Surrogate-model predictions

Crystal, Functional, Remark, W_sep [J/m^2]
Cu(001)/La-terminated La2SiO5(010), surrogate r2SCAN+rVV10, this method failed a lab check: a work of adhesion's change between two substrates, 0.96
cubic Na2Se(110) with a rhombohedral RbSmS2(10-11) overlayer, surrogate r2SCAN+rVV10, -, 0.47
Cu(111)/Y-terminated YB2(11−21), surrogate r2SCAN+rVV10, "this method has passed no lab check, and failed one on pairs that react", 2.15
R3m BaTiO3(11-20) on R-3m NaLuS2(0001), surrogate r2SCAN+rVV10, -, 0.56